Machine-learning estimates, not calculations

ML-estimated r2SCAN+rVV10 run on β-Co(100)/CaCl₂(110) junction (remark: this method failed a lab check: work of separation) finished: work of separation = 0.55 J/m²
ML-estimated r2SCAN+rVV10 run on NiSi(111)/TiO(20-1) junction finished: work of separation = 2.76 J/m²
ML-estimated r2SCAN+rVV10 run on NbRu(101)/NaCl(100) junction (remark: this method failed a lab check: work of separation) finished: work of separation = 0.44 J/m²
ML-estimated r2SCAN+rVV10 run on YNiBi(100)/ScPtSb(100) junction finished: work of separation = 2.22 J/m²
ML-estimated r2SCAN+rVV10 run on Lu(0001)/Rb₂TeCl₆(111) junction (remark: this method failed a lab check: work of separation) finished: work of separation = 2.97 J/m²
ML-estimated r2SCAN+rVV10 run on TiSi₂(010) [Cmcm]/RuB₂(001) junction finished: work of separation = 3.87 J/m²
ML-estimated r2SCAN+rVV10 run on P6/mmm VB2(10-12) on Im-3m W(110) finished: work of separation = 5.02 J/m²
ML-estimated r2SCAN+rVV10 run on ThNi₂(10-10)/TiN(100) junction finished: work of separation = 2.56 J/m²
ML-estimated r2SCAN+rVV10 run on NbAs₂(10-1)/ZnP₂(001) junction (remark: this method failed a lab check: work of separation) finished: work of separation = 0.8 J/m²
ML-estimated r2SCAN+rVV10 run on Cd(0001) coating on PbF₂(111) (remark: this method failed a lab check: a work of adhesion's change between two substrates) finished: work of separation = 0.41 J/m²
ML-estimated r2SCAN+rVV10 run on P4/mmm K2PtCl4(201) on Immm K2PtS2(011) finished: work of separation = 0.27 J/m²
ML-estimated r2SCAN+rVV10 run on LiGa(110)/Nb₂Se₃(10-1) junction finished: work of separation = 0.77 J/m²
ML-estimated r2SCAN+rVV10 run on hexagonal Co(0001)/NbRh₃(100) junction finished: work of separation = 4.88 J/m²
ML-estimated r2SCAN+rVV10 run on V₂O₅(001)/t-ZrO₂(101) junction finished: work of separation = 0.54 J/m²
ML-estimated r2SCAN+rVV10 run on R-3 ZnGeO3(0001) on Pbcn MgNb2O6(100) finished: work of separation = 1.61 J/m²
ML-estimated r2SCAN+rVV10 run on LaH₂(111)/RbDyO₂(10-11) junction (remark: this method failed a lab check: work of separation) finished: work of separation = 0.83 J/m²
ML-estimated r2SCAN+rVV10 run on P63/mcm Ta5N6(0001) on Fm-3m Pb(100) finished: work of separation = 1.95 J/m²
ML-estimated r2SCAN+rVV10 run on Fm-3m DyH2(111) on Fm-3m HfN(100) finished: work of separation = 1.79 J/m²
ML-estimated r2SCAN+rVV10 run on F-43m NbRuSb(110) on I-43m Li3NbO4(110) finished: work of separation = 0.91 J/m²
ML-estimated r2SCAN+rVV10 run on K(110) on Al-ended LiAlO2(101) (γ-LiAlO2 structure) (remark: this method failed a lab check: a work of adhesion's change between two substrates) finished: work of separation = 0.9 J/m²
ML-estimated r2SCAN+rVV10 run on V(110) coating on SrSnO₃(001) (remark: this method failed a lab check: a work of adhesion's change between two substrates) finished: work of separation = 4.5 J/m²
ML-estimated r2SCAN+rVV10 run on P-3m1 Ni2In3(10-10) on Pm-3m PrCd(100) finished: work of separation = 2.62 J/m²
ML-estimated r2SCAN+rVV10 run on Pbam Y4C5(010) on P-3m1 La2O2S(0001) (remark: this method failed a lab check: work of separation) finished: work of separation = 1.52 J/m²
ML-estimated r2SCAN+rVV10 run on Fm-3m Ir(111) on Pca21 HfO2(110) (remark: this method failed a lab check: work of separation) finished: work of separation = 1.96 J/m²
ML-estimated r2SCAN+rVV10 run on ScB₂(10-11)/BaBiO₃(010) junction (remark: this method failed a lab check: work of separation) finished: work of separation = 3.63 J/m²
ML-estimated r2SCAN+rVV10 run on NbRh₃(100)/KCl(100) junction (remark: this method failed a lab check: work of separation) finished: work of separation = 0.6 J/m²
ML-estimated r2SCAN+rVV10 run on Zr₅Al₃C(0001)/Ni₂B(110) junction finished: work of separation = 4.14 J/m²
ML-estimated r2SCAN+rVV10 run on Pm-3m Cu3Au(110) on P42/mnm SnO2(100) (remark: this method failed a lab check: work of separation) finished: work of separation = 1.34 J/m²
ML-estimated r2SCAN+rVV10 run on HfMo₂(100)/Y₂MoO₆(100) junction (remark: this method failed a lab check: work of separation) finished: work of separation = 3.41 J/m²
ML-estimated r2SCAN+rVV10 run on Ir(111)/Zr₅Al₃C(0001) junction finished: work of separation = 5.23 J/m²
ML-estimated r2SCAN+rVV10 run on Mo₂GaC(0001)/Ta₂GaC(0001) junction finished: work of separation = 6.66 J/m²
ML-estimated r2SCAN+rVV10 run on Re(10-10)/VB(111) junction finished: work of separation = 5.22 J/m²